ML estimates (not calculations)

With ML-r²SCAN+rVV10, we obtain for Cl4NpO2Rb2 (C2/m, No. 12) a density of 4.03 g/cm³.
With ML-r2SCAN, we obtain for BPt5 (Cmcm, No. 63) a states at Fermi level of 0.67 per eV per atom.
Calculations on R3m MoS2(0001) on Fd-3m Ge(100) with ML-r²SCAN+rVV10 yield an interface dipole of 0.41 eV.
Calculations on Na7N2Br (Cmmm) with ML-r²SCAN+SOC yield a conduction spin splitting of 0.0 meV.
Calculations on F on O's site in Y2O3 (Pccn) with ML-r²SCAN with HSE06 band edges (remark: further charges may be stable) yield a transition level below conduction band (+1/0) of 0.07 eV.
Calculations on Sc3YZr2 (P4/m, No. 83) with ML-r2SCAN yield a reflectance (633 nm) of 56.2 %.
Calculations on Ag3Hg3S6Se9Tb (Pm, No. 6) with ML-LDA yield a density of 6.62 g/cm³.
With ML-r²SCAN shifted to the HSE06 gap, we obtain for GaO6PZn2 (C2/c, No. 15) a birefringence at 589 nm of 0.031.
Calculations on GaInSn (F-43m, No. 216) with ML-r2SCAN yield an interband ε2 (2 eV) of 10.9.
Calculations on AgLaSSe (P21, No. 4) (300 K) with ML-r2SCAN yield a four phonon percent of heat carrying phonons scattering of 13.9.
Calculations on Cr8O25Pt8Zn7 (P4/mmm, No. 123) with ML-r²SCAN+U yield a rms Fermi velocity of 3.56 ×10⁵ m/s.
With ML-r2SCAN, we obtain for In2O5Sn (P63/mmc, No. 194) a transverse sound speed of 2.83 km/s.